ML-r2SCAN meta-GGA predicts that orthorhombic Lu3IrO [Cmcm, no. 63] has a states at Fermi level with spin-orbit coupling of 0.507 per eV per atom.
ML-r2SCAN meta-GGA gives NbNi6Zn5 [Cmmm] a width of hyperbolic range of 0.000 eV.
ML-r2SCAN meta-GGA gives orthorhombic Sc14SnBi [Amm2, no. 38] a resistivity times mean free path along best axis of 31.6 ×10⁻¹⁶ Ω m².
ML-r²SCAN+U gives rhombohedral ScAl2MoO6 [R-3m, no. 166] a magnetisation of 0.004 T.
ML-r2SCAN meta-GGA gives triclinic YHf9Nb4BiS9 [P1, no. 1] an absorption of a small sphere in water (700 to 1350 nm) of 5.51 μm²/μm³.
ML-r2SCAN meta-GGA gives a (001)-oriented surface of tetragonal Ca2GdNbO6 [I4/m, no. 87] (from the bulk band edges) an electron affinity of 1.61 eV.
ML-r2SCAN meta-GGA gives hexagonal Ba3NiIr2Ga3 [P-62m, no. 189] an interband ε2 (5 eV) of 4.97.
ML-r²SCAN+rVV10 and r²SCAN predicts that Zn2Ca2SbAsO [I4mm] has a hole polaron binding of 26.8 meV.